Machine-learning estimates, not calculations

{"formula": "ZrO2", "sg": "P42/nmc", "case": "As migration by the vacancy mechanism, tetragonal, on O's site, paired with a vacancy of O, charge -1", "xc": "surrogate DFT-r2SCAN", "migration barrier [eV]": 2.86}
{"formula": "zinc-blende gallium phosphide", "case": "N_i migration, neutral charge state", "xc": "estimated DFT-r2SCAN", "migration barrier [eV]": 1.36}
{"formula": "zinc-blende cadmium telluride", "case": "Nb_i migration, 5+ charge state", "xc": "ML-estimated DFT-r2SCAN", "migration barrier [eV]": 1.59}
{"formula": "rock-salt titanium nitride", "case": "diffusion of the As_Ti-V_Ti complex", "xc": "estimated DFT-r2SCAN", "migration barrier [eV]": 3.35}
{"formula": "ZnO", "sg": "P63mc", "case": "C migration by the vacancy mechanism, wurtzite, on O's site, paired with a vacancy of O, charge -2", "xc": "surrogate DFT-r2SCAN", "migration barrier [eV]": 2.76}
{"formula": "diamond-cubic carbon", "case": "diffusion of the Nb_C-V_C complex, neutral charge state", "xc": "surrogate DFT-r2SCAN", "migration barrier [eV]": 7.85}
{"formula": "Y3Al5O12", "sg": "Ia-3d", "case": "As migration by the interstitial mechanism, garnet, charge +1", "xc": "ML-predicted DFT-r2SCAN", "migration barrier [eV]": 0.84}
{"formula": "zinc-blende ZnSe", "case": "diffusion of the Ge_Zn-V_Zn complex, neutral charge state", "xc": "ML-DFT-r2SCAN", "migration barrier [eV]": 1.79}
{"formula": "TiO2", "sg": "P42/mnm", "case": "Fe migration by the vacancy mechanism, rutile, on Ti's site, paired with a vacancy of Ti, charge 0", "xc": "ML-DFT-r2SCAN", "migration barrier [eV]": 1.91}
{"formula": "SiC", "sg": "P63mc", "case": "Mn migration by the vacancy mechanism, 4H, on C's site, paired with a vacancy of C, charge 0", "xc": "surrogate DFT-HSE06", "migration barrier [eV]": 4.61}
{"formula": "bixbyite yttrium oxide", "case": "Au_i migration, 3+ charge state", "xc": "surrogate DFT-HSE06", "migration barrier [eV]": 1.5}
{"formula": "α-quartz silica", "case": "Lu_i migration, 1+ charge state", "xc": "ML-estimated DFT-r2SCAN", "migration barrier [eV]": 0.71}
{"formula": "θ-alumina", "case": "N_i migration, 1+ charge state", "xc": "ML-estimated DFT-r2SCAN", "migration barrier [eV]": 1.56}
{"formula": "wurtzite beryllium oxide", "case": "Hf_i migration, 2+ charge state", "xc": "ML-DFT-r2SCAN", "migration barrier [eV]": 1.93}
{"formula": "rock-salt tantalum carbide", "case": "diffusion of the La_Ta-V_Ta complex", "xc": "ML-DFT-r2SCAN", "migration barrier [eV]": 5.39}
{"formula": "fcc platinum", "case": "diffusion of the S_Pt-V_Pt complex", "xc": "estimated DFT-r2SCAN", "migration barrier [eV]": 0.65}
{"formula": "fcc copper", "case": "diffusion of the I_Cu-V_Cu complex", "xc": "ML-DFT-r2SCAN", "migration barrier [eV]": 0.86}
{"formula": "zinc-blende ZnS", "case": "diffusion of the La_Zn-V_Zn complex, 1- charge state", "xc": "ML-DFT-r2SCAN", "migration barrier [eV]": 1.75}
{"formula": "GaSb", "sg": "F-43m", "case": "P migration by the interstitial mechanism, zinc-blende, charge +1", "xc": "ML-estimated DFT-HSE06", "migration barrier [eV]": 0.54}
{"formula": "rock-salt magnesium oxide", "case": "Pt_i migration, neutral charge state", "xc": "surrogate DFT-HSE06", "migration barrier [eV]": 0.76}
{"formula": "zinc-blende indium phosphide", "case": "O_i migration, 2- charge state", "xc": "ML-predicted DFT-HSE06", "migration barrier [eV]": 1.89}
{"formula": "rock-salt zirconium nitride", "case": "diffusion of the Zn_Zr-V_Zr complex", "xc": "surrogate DFT-r2SCAN", "migration barrier [eV]": 3.4}
{"formula": "fcc aluminum", "case": "diffusion of the Ca_Al-V_Al complex", "xc": "surrogate DFT-r2SCAN", "migration barrier [eV]": 1.24}
{"formula": "rhombohedral lithium tantalate", "case": "S_i migration, neutral charge state", "xc": "ML-predicted DFT-r2SCAN", "migration barrier [eV]": 0.79}
{"formula": "zinc-blende ZnTe", "case": "Br_i migration, 1+ charge state", "xc": "estimated DFT-r2SCAN", "migration barrier [eV]": 0.64}
{"formula": "C54 titanium disilicide", "case": "diffusion of the Hf_Si-V_Si complex", "xc": "surrogate DFT-r2SCAN", "migration barrier [eV]": 1.68}
{"formula": "GeO2", "sg": "P42/mnm", "case": "H migration by the interstitial mechanism, rutile, charge -1", "xc": "surrogate DFT-HSE06", "migration barrier [eV]": 0.79}
{"formula": "rutile tin dioxide", "case": "Sb_i migration, 1+ charge state", "xc": "estimated DFT-r2SCAN", "migration barrier [eV]": 0.69}
{"formula": "fcc rhodium", "case": "diffusion of the Se_Rh-V_Rh complex", "xc": "estimated DFT-r2SCAN", "migration barrier [eV]": 1.54}
{"formula": "ordered zinc-blende Si0.5Ge0.5", "case": "Zr_i migration, 2+ charge state", "xc": "estimated DFT-HSE06", "migration barrier [eV]": 1.99}
{"formula": "Co", "sg": "P63/mmc", "case": "O migration by the vacancy mechanism, hcp, on Co's site, paired with a vacancy of Co", "xc": "estimated DFT-r2SCAN", "migration barrier [eV]": 0.78}
{"formula": "zircon-type hafnium silicate", "case": "Co_i migration, 2+ charge state", "xc": "surrogate DFT-r2SCAN", "migration barrier [eV]": 0.57}